Compound & Symmetry & Functional & Result \\
\hline
monoclinic Ge1 Pd1 S3 & P2$_1$/m, #11 & ML-r2SCAN+rVV10 & maximum phonon gap 31 1/cm \\
orthorhombic Ga2 Rh1 & Cmcm, #63 & ML-r2SCAN meta-GGA & Im ε$_{inter}$ at ħω = 1.25 eV 18 \\
Ag2F5 & P-1 & ML-r2SCAN shifted to the HSE06 gap & static refractive index n(0) 2.6 \\
LiEuN & P42/mmc & ML-r2SCAN meta-GGA & maximum local moment m$_{max}$ 7 μ_B \\